Within ML-PBEsol with spin–orbit coupling, Hf3TaN4 in Pm-3m is found to have a bulk resistivity at room temperature of 16.6 μΩ·cm. Rb2SrN in I4/mmm was studied in ML-DFT-PBEsol, where its bulk resistivity at room temperature equals 13.3 μΩ·cm. Within ML-DFT-PBEsol, Mn2N in P4/mmm is found to have a bulk resistivity at room temperature of 52 μΩ·cm. Ga4Sb3Te in I-42m was studied in ML-PBEsol with spin–orbit coupling, where its bulk resistivity at room temperature equals 37.0 μΩ·cm. Within ML-DFT (r2SCAN), Sc6Al2O in P4/nmm is found to have a bulk resistivity at room temperature of 86 μΩ·cm. TbAuGa2 in Cmcm was studied in ML-DFT (r2SCAN), where its bulk resistivity at room temperature equals 27.5 μΩ·cm. Within ML-DFT (r2SCAN), ScCu in Pm-3m is found to have a bulk resistivity at room temperature of 18.4 μΩ·cm. Within ML-PBEsol with spin–orbit coupling, PdSn2 in Pa-3 is found to have a bulk resistivity at room temperature of 21.9 μΩ·cm.